Estimates for ideal, clean interfaces

| Formula | Functional | Remark | Work of separation [J/m²] |
|---|---|---|---|
| film of WB(001) on Li<sub>2</sub>S(110) | ML-r2SCAN+rVV10 | this method failed a lab check: work of separation | 0.9 |
| film of TaO<sub>2</sub>(101) on hexagonal GaN(11-20) | ML-r2SCAN+rVV10 | this method failed a lab check: work of separation | 2.5 |
| Fm-3m YB12(111) on P63/mmc Re(0001) | ML-r2SCAN+rVV10 | - | 6.2 |
| film of Ag<sub>2</sub>F(10-10) on SiC<sub>2</sub>N<sub>4</sub>(100) | ML-r2SCAN+rVV10 | this method failed a lab check: work of separation | 1 |
| film of CuInSe<sub>2</sub>(101) on CsICl<sub>2</sub>(10-11) | ML-r2SCAN+rVV10 | - | 0.6 |
| Cd(0001) on scheelite-type LiYF<sub>4</sub>(112) | ML-r2SCAN+rVV10 | this method failed a lab check: a work of adhesion's change between two substrates | 0.3 |
| film of SrPd<sub>2</sub>(111) on Ti<sub>2</sub>C(111) | ML-r2SCAN+rVV10 | - | 2.8 |
| Re(0001) on NiGe(011) (MnP structure) | ML-r2SCAN+rVV10 | this method has passed no lab check, and failed one on pairs that react | 2.9 |